Surrogate-model predictions

* WP2 (111) covered by Ag (100): estimated r2SCAN+rVV10 ideal work of separation (W_sep) 1.9 J/m2
* TaAs (001) covered by CuAu (101): estimated r2SCAN+rVV10 ideal work of separation (W_sep) 3.73 J/m2
* rhombohedral MoS2 (0001) covered by La2Si2O7 (011): estimated r2SCAN+rVV10 ideal work of separation (W_sep) 0.32 J/m2
* cubic GaN (110) covered by rhombohedral BaTiO3 (11-20): estimated r2SCAN+rVV10 ideal work of separation (W_sep) 1.27 J/m2
* P4/mmm MnIr(112) on I4/mmm Hf3Te2(001): estimated r2SCAN+rVV10 ideal work of separation (W_sep) 1.29 J/m2
* YH2 (111) covered by Hf5Si3 (10-11): estimated r2SCAN+rVV10 ideal work of separation (W_sep) 1.93 J/m2
* Hf5Ge3 (10-10) covered by TiH2 (112): estimated r2SCAN+rVV10 ideal work of separation (W_sep) 3.57 J/m2
* I4/m Ga2Te5(121) on Ibam SiSe2(010): estimated r2SCAN+rVV10 ideal work of separation (W_sep) 0.19 J/m2
* CoAl (110) on top of Al2SiO5 (101): estimated r2SCAN+rVV10 (remark: this method failed a lab check: a work of adhesion's change between two substrates) separation work 0.96 J/m2
* Fd-3m LaRh2(100) on I41/amd SrCu2O2(101): estimated r2SCAN+rVV10 (remark: this method failed a lab check: work of separation) ideal work of separation (W_sep) 2.04 J/m2
* monoclinic MoO2 (100) covered by MnAl (201): estimated r2SCAN+rVV10 ideal work of separation (W_sep) 2.08 J/m2
* Ni (001) on top of B-terminated Ta2B (001): estimated r2SCAN+rVV10 (remark: this method has passed no lab check, and failed one on pairs that react) separation work 4.92 J/m2
* SnSe2 (0001) covered by HfC (100): estimated r2SCAN+rVV10 (remark: this method failed a lab check: work of separation) ideal work of separation (W_sep) 0.87 J/m2
* Ni (001) on top of O-terminated PdCoO2 (0001): estimated r2SCAN+rVV10 (remark: this method has passed no lab check, and failed one on pairs that react) separation work 4.23 J/m2
* Hf (0001) on top of HfSiO4 (100): estimated r2SCAN+rVV10 (remark: this method failed a lab check: a work of adhesion's change between two substrates) separation work 1.72 J/m2
* MgAl2Se4 (0001) covered by Dy2O2Te (101): estimated r2SCAN+rVV10 ideal work of separation (W_sep) 0.32 J/m2
* BeSiN2 (100) covered by ZrC (100): estimated r2SCAN+rVV10 (remark: this method failed a lab check: work of separation) ideal work of separation (W_sep) 1.79 J/m2
* GaSb (111)A covered by TaSi2 (0001): estimated r2SCAN+rVV10 (remark: this method failed a lab check: work of separation) ideal work of separation (W_sep) 1.56 J/m2
* Ta2GaC (0001) covered by HfW2 (100): estimated r2SCAN+rVV10 ideal work of separation (W_sep) 5.08 J/m2
* ThIr5 (11-21) covered by NbIr (100): estimated r2SCAN+rVV10 ideal work of separation (W_sep) 5.07 J/m2
* Si (111) covered by Cu2SnTe3 (010): estimated r2SCAN+rVV10 (remark: this method failed a lab check: work of separation) ideal work of separation (W_sep) 1.5 J/m2
* CoGa (110) covered by V2C (110): estimated r2SCAN+rVV10 ideal work of separation (W_sep) 4.29 J/m2
* BaS (100) covered by Ti (0001): estimated r2SCAN+rVV10 (remark: this method failed a lab check: work of separation) ideal work of separation (W_sep) 1.33 J/m2
* Fm-3m Cu(100) on R-3m LiCoO2(10-14): estimated r2SCAN+rVV10 (remark: this method failed a lab check: work of separation) ideal work of separation (W_sep) 1.6 J/m2